# ML estimates for known or invented materials (not simulated directly)

We ran ML-r2SCAN with HSE06 band edges on potassium substituting for lutetium in pyrochlore Lu₂Sn₂O₇ (at the defect's most favorable μ limit) (remark: further charges may be stable) and found that its formation energy with Fermi level in mid gap is 1.98 eV.

We ran ML-r2SCAN+rVV10 on bilayer Bi₂As₂Te₅ (remark: this method failed a lab check) and found that its work of separation is 0.332 J/m².

We ran ML-r2SCAN on amorphous SiO₂/HfO₂ with a mixed-oxide dipole layer (50% V, 50% Y) (remark: a learned potential made the glass; this method failed a lab check; the HfO2 is largely crystalline) and found that its threshold shift is -0.237 V.

We ran ML-PBE0 on scandium substituting for hafnium in monoclinic HfO₂ (space group P2₁/c) (remark: further charges may be stable) and found that its transition level above valence band (0/-1) is 1.02 eV.

When the (101̄1) facet of hexagonal PdCr₇N₁₆ (space group P6̄m2) is calculated with ML-r2SCAN, the surface energy is 1.65 J/m2.

When S migration by the interstitial mechanism in BaCa2Er3Cu3S9 (space group C2/m) (path: the easiest) is calculated with ML-r2SCAN on a learned potential's paths, the migration barrier is 0.60 eV.

When tetragonal Ag₅Se₂F₂ (space group P4̄2₁m) is calculated with ML-r2SCAN, the estimated band gap is 0.00 eV.

When amorphous Si–Se (32 at.% Si and 68 at.% Se) is calculated with ML-r2SCAN+D3 (remark: a learned potential made the glass), the formation energy is -0.38 eV/atom.

When paired F-on-Ge and Ge-on-F antisites in triclinic ZnGeF₄ (space group P1̄) (charge: 0) is calculated with ML-r2SCAN, the energy to exchange two nearby atoms is 2.57 eV.

When orthorhombic BaLaAgS₃ (space group Pnma) (T = 300 K) is calculated with ML-r2SCAN+rVV10, the isotopically pure lattice thermal conductivity is 1.64 W/(m K).

When tetragonal YbGa₅ (space group I4/mmm) is calculated with ML-r2SCAN+rVV10, the formation energy is -0.36 eV/atom.

We ran ML-r2SCAN+U on hexagonal ordered PbZr₀.₂Ti₀.₈O₃ (space group P6₃/m) and found that its hole mass is 1.08 m_e.